Output of a DFT surrogate for known or invented materials (not simulated directly)

With ML-r2SCAN+rVV10, we obtain for BaY2SnSe6 [Ima2] (remark: without LO-TO splitting) a highest optical phonon frequency at Γ of 261 cm^-1.
Calculations on the (0001) surface of InSiSe3 [R-3] with ML-r²SCAN yield an ionization potential (IP) of 6.16 eV.
With ML-r2SCAN+rVV10 with HSE06 band edges, we obtain for Zn(0001) on BaWO4(001) (scheelite structure) an electron injection barrier of 2.00 eV.
With ML-r2SCAN+U and HSE06, we obtain for W2Cu8Nd12Ba4O33 [Pmm2] an optical permittivity ε_opt of 4.67.
With ML-DD-r2SCANH with spin-orbit coupling, we obtain for EuSr3H9 [Pm-3m] a predicted VBM–CBM gap of 2.28 eV.
Calculations on the (100) surface of WSrON2 [Pna21] with ML-r²SCAN yield an ionization potential (IP) of 4.97 eV.
With ML-r²SCAN, we obtain for the Ag_Zn + Zn_Ag antisite pair in Ag2ZnMgTe2H2O8 [P-1] (charge: 0) a total energy change on exchanging the positions of two nearby atoms of 1.22 eV.
With ML-RPBE, we obtain for the (10-11) surface of Al3Li3Si [R-3m] a DFT (RPBE) adsorption energy for H* of -0.16 eV.